Machine-learning estimates, not calculations

{"compound": "2H-MoS2", "space_group": "P63/mmc", "system": "one Ni atom in an interstitial position and substitutional Ti on the Mo site on neighbouring sites", "method": "ML-HSE06", "remark": "shallow levels aren't counted", "0/-1 level, VBM-referenced [eV]": 0.34}
{"compound": "InGaZnO4", "space_group": "P2/m", "system": "V_Ga defect and the Fe-on-Zn substitution side by side, an ordered alloy", "method": "estimated HSE06", "remark": "shallow levels aren't counted", "position of the +2/+1 level above the VBM [eV]": 0.06}
{"compound": "BAs", "space_group": "F-43m", "system": "interstitial Mo atoms in the 0 charge state, zinc-blende", "method": "ML-r2SCAN", "kinetic barrier to long-range diffusion [eV]": 2.56}
{"compound": "α-quartz SiO2", "system": "nearest-neighbor pair of selenium in place of one oxygen atom and germanium substituting for silicon", "method": "ML-estimated HSE06", "remark": "shallow levels aren't counted", "+3/+2 ionization level above the VBM [eV]": 0.27}